Estimated by a model fitted to DFT

At the surrogate r2SCAN+rVV10 level, trigonal Ni2In3(0001) grown on hexagonal MgB2(10-10) shows a work of separation per unit area of 2.2 J m⁻².